{"compound": "indium arsenide (110) [F-43m]/yttrium scandate (100) [Pnma] heterojunction", "method": "ML-r2SCAN+rVV10 with HSE06 band edges", "valence offset (film less substrate) [eV]": 2.74}
{"compound": "silver tetrafluoroaurate (110) [I4/mcm]/indium nitride (11-20) [P63mc] heterojunction, fit 3", "method": "ML-r2SCAN+rVV10 with HSE06 band edges", "valence offset (film less substrate) [eV]": -0.70}
{"compound": "La3TaO7(100) [Cmcm]/barium zirconate (100) [Pm-3m] heterojunction", "method": "ML-r2SCAN+rVV10 with HSE06 band edges", "valence offset (film less substrate) [eV]": 0.15}
{"compound": "tungsten diselenide (0001) [P63/mmc]/tin dioxide (100) [P42/mnm] heterojunction", "method": "ML-r2SCAN+rVV10 with HSE06 band edges", "valence offset (film less substrate) [eV]": 3.26}
{"compound": "R-3m RbLuS2(10-11) on Amm2 BaTiO3(100)", "method": "ML-r2SCAN+rVV10 with HSE06 band edges", "valence offset (film less substrate) [eV]": 1.57}
{"compound": "potassium cuprate(III) (010) [Cmcm]/Bi2GeTe4(0001) [R-3m] heterojunction", "method": "ML-r2SCAN+rVV10 with HSE06 band edges", "valence offset (film less substrate) [eV]": -0.33}
{"compound": "potassium lanthanum sulfide (0001) [R-3m]/molybdenum diselenide (0001) [P63/mmc] heterojunction", "method": "ML-r2SCAN+rVV10 with HSE06 band edges", "valence offset (film less substrate) [eV]": 0.77}
{"compound": "aluminum fluoride (01-12) [R-3c]/copper gallium diselenide (110) [I-42d] heterojunction", "method": "ML-r2SCAN+rVV10 with HSE06 band edges", "valence offset (film less substrate) [eV]": -6.96}
{"compound": "praseodymium oxysulfide (01-11) [P-3m1]/arsenic telluride (001) [C2/m] heterojunction", "method": "ML-r2SCAN+rVV10 with HSE06 band edges", "remark": "4f levels left out", "valence offset (film less substrate) [eV]": -1.27}
{"compound": "germanium telluride (11-20) [R3m]/cuprous oxide (110) [Pn-3m] heterojunction", "method": "ML-r2SCAN+rVV10 with HSE06 band edges", "valence offset (film less substrate) [eV]": 0.66}
{"compound": "arsenic telluride (001) [C2/m]/barium stannate (100) [Pm-3m] heterojunction", "method": "ML-r2SCAN+rVV10 with HSE06 band edges", "valence offset (film less substrate) [eV]": 2.13}
{"compound": "tin telluride (110) [Fm-3m]/AlInP2(001) [P-4m2] [zincblende (100)] heterojunction, fit 2", "method": "ML-r2SCAN+rVV10 with HSE06 band edges", "valence offset (film less substrate) [eV]": 0.97}